MnZr₃Se₈ (space group R3̄m) | ML-r2SCAN | zero-point energy (ZPE) 27 meV/atom